Estimates for ideal, clean interfaces

1. P63/mmc Co(10-10) grown on Cmcm ZrSi2(021): ML-r2SCAN+rVV10 separation work 3.6 J m-2
2. P63/mmc Cr2AlC(0001) grown on Fd-3m C(110): ML-r2SCAN+rVV10 (remark: this method failed a lab check: work of separation) separation work 6 J m-2